amorphous Sb6In7S87 was studied in ML-r2SCAN with HSE06's shift (remark: a learned potential made the glass; this method failed a lab check), where its predicted optical band gap (Tauc) equals 1.95 eV.
the Au(112) surface in I4_1/a was studied in ML-r2SCAN, where its specific surface energy equals 0.93 J m⁻².
Within ML-r2SCAN, Sc at infinite dilution in Nb is found to have a solution energy relative to the elemental solute of 0.56 eV.
SrMg2Ta6SiO20 in Amm2 was studied in ML-r2SCAN, where its electron effective mass equals 0.78 m_e.
Within ML-r2SCAN, Ta2O5 in C2/m (for T = 300 K) is found to have an isotopically pure lattice thermal conductivity of 10.5 W m-1 K-1.
Sr2F3I in C2/m was studied in ML-r2SCAN+rVV10, where its electron effective mass equals 0.47 m_e.
Within ML-HSE06+SOC, the In0.4375Ga0.5625As/Al0.3125Ga0.6875As0.625P0.375 interface, pseudomorphic on GaAs(001) (remark: this method failed a lab check) is found to have a valence band lineup (In0.4375Ga0.5625As measured from Al0.3125Ga0.6875As0.625P0.375) of 0.45 eV.
Within ML-r2SCAN, the NiBi2–BeTe (001) interface is found to have a γ_int of 0.47 J m⁻².
Within ML-r2SCAN+U, Sr4Ni3As2RhO16 in P4/mmm is found to have an ωp of 1.41 eV.
Ba2Cu3As4 in Ibam was studied in ML-r2SCAN, where its ΔHf equals -0.67 eV per atom.
Within ML-r2SCAN, CH3O3PPb in R-3 is found to have a ΔHf of -1.17 eV per atom.
Within ML-r2SCAN+rVV10, SrSb in P-62m is found to have a ΔHf of -1.17 eV per atom.